Formula, Symmetry, System, Theory, Remark, Result
monoclinic DyThPd7Pt3Au4, Cm, -, ML-DFT (r2SCAN), -, luminous transmittance of a 10 nm thick film 23.2 %
tetragonal Ba10Sr6Ca5Mg3Zn6, P4mm, -, ML-DFT (r2SCAN), -, absorptive part of the interband relative permittivity at 3 eV 3.85
monoclinic ZnYSc2S4, Pm, -, ML-DFT (r2SCAN), -, intensity reflection coefficient at 633 nm 27.0 %
orthorhombic RbLa2CuS4, Cmcm, -, ML-r2SCAN+rVV10 shifted to the HSE06 gap, -, refractive index nc at 589 nm 2.53
LuScBr6, C2, at 300 K, ML-r2SCAN+rVV10, -, lattice thermal diffusivity (D_lat) 0.70 mm²/s
trigonal CuGeMoO6, P-31c, -, ML-r2SCAN+U, -, average phonon frequency 384 cm⁻¹
rhombohedral BaSr5Zn2GaIr3, R3m, -, ML-r2SCAN+rVV10, -, real part of the relative permittivity at 633 nm 0.0
tetragonal ordered ScSe0.8Te0.2, I4/m, -, ML-DFT (r2SCAN), -, Fermi-level density of states 0.61 per eV per atom
monoclinic ScAlBi2O6, Cc, "missing Bi atom, in the growth regime where the defect forms most readily", ML-r2SCAN with HSE06 band edges, further charges may be stable, formation energy at the VBM for charge state +1 3.83 eV
trigonal InGdO2(CN2), P3m1, -, ML-r2SCAN shifted to the HSE06 gap, -, energy at which direct absorption first reaches 10 per micrometre 4.87 eV
Sc6AsPt3S2, C2/m, -, ML-DFT (r2SCAN), -, N(EF) 0.517 per eV per atom
Pd2ZrSi, Cmcm, -, ML-DFT (r2SCAN), -, "optical dielectric constant (imaginary part, 633 nm) 24.4"